Estimates, from a fitted model

Columns: ML-estimated band-gap energy [eV]; ML-estimated enthalpy of formation ΔH_f [eV/atom]; ML-estimated volume per atom [Å³]; ML-estimated thermal conductivity κ [W/(m K)]
KLaCdS3 | 3.19 -1.7 27.3 1.4
C0.2S0.8 | 2.94 0.11 22.0 3.0
SrNd2CuO5 | 2.13 -3.0 13.97 2.3
AsH2N3O11 | 4.24 -0.48 12.06 1.7
Rb4Ag9Sb3.4Os0.6S12 | 1.66 -0.49 24.8 0.27
Dy2Ge0.2C0.8N2O2 | 4.26 -2.3 14.00 4.2
Mg0.7Mn0.3Ga2Se4 | 2.52 -0.9 24.9 1.7
TbVS4 | 1.49 -1.4 21.8 2.2
Cu2Al2GeSe6 | 1.82 -0.66 22.4 1.6
Al6EuGeCu2Te13 | 1.04 -0.62 29.9 1.3
Sn3GaAgSe8 | 1.42 -0.46 26.9 0.68
Rb0.98Ag0.02InO2 | 3.41 -1.8 15.85 3.1
Ge0.9Si0.1Te | 0.69 -0.20 27.3 1.3
LiTlMnS2 | 2.01 -1.0 21.3 1.1
ZnSm2Se4 | 1.87 -1.8 26.4 1.4
Yb2Fe2Cl2O13 | 2.84 -1.4 13.24 3.2
Rb10Zn4Ge4S17 | 3.30 -1.2 28.0 1.0
Ca7ZnS8 | 3.94 -2.3 22.5 3.9
potassium hexachlorotungstate(IV) | 1.78 -1.6 26.5 1.2
Sn0.28Te0.49Pb0.51Se0.72 | 0.37 -0.40 29.8 0.49
BiH3Fe3O6 (P63/m, hexagonal) | 1.77 -1.3 10.69 1.9
RbLaS1.98Te0.02 | 3.73 -2.1 30.6 1.9
Cd3AsSe4I | 2.14 -0.49 28.0 0.56
Y3AlAg4Sn3S14 | 1.89 -1.1 22.3 0.8
germanium antimonide | 0.63 -0.02 26.3 18
Rb2KSbCl6 | 3.23 -1.7 32.6 0.50
Al2ReO5 | 1.81 -2.7 9.62 10
Y4AlSbS9 | 2.14 -1.8 21.8 0.9
LaCl3O6 | 4.18 -0.9 16.98 1.8
Zr0.97Y0.03O1.926 | 5.47 -3.8 11.47 5.5
TbAgS2 | 2.24 -1.5 22.3 1.0
Pd0.6Pt0.4S | 0.89 -0.42 17.82 11